PdTe2 on diamond(001)
functional: ML-r2SCAN
interface energy: 4.30 J/m2

Zr5Si3/SiGe(001) interface
functional: ML-r2SCAN
interface energy: 0.78 J/m2

scandium monoselenide/cadmium sulfide (10-10) interface
functional: ML-r2SCAN
interface energy: -1.10 J/m2

YAu/diamond(110) interface
functional: ML-r2SCAN
interface energy: 3.60 J/m2

MoNi3/boron phosphide (110) interface
functional: ML-r2SCAN
interface energy: 1.48 J/m2

Sc5Si3 on Si(001), with segregated Sc
functional: ML-r2SCAN
interface energy: 0.52 J/m2

YPt2 on CdSe(000-1)
functional: ML-r2SCAN
interface energy: -0.08 J/m2

Ti2Ga/gallium arsenide (110) interface
functional: ML-r2SCAN
interface energy: 0.53 J/m2

PdCu3 on AlGaN2(000-1)
functional: ML-r2SCAN
interface energy: 1.95 J/m2

tantalum carbide/3C-SiC(110) interface
functional: ML-r2SCAN
interface energy: 2.72 J/m2

gadolinium disilicide/AlGaN2(10-10) interface
functional: ML-r2SCAN
interface energy: 0.48 J/m2

titanium monoselenide/SiGe(110) interface
functional: ML-r2SCAN
interface energy: 1.07 J/m2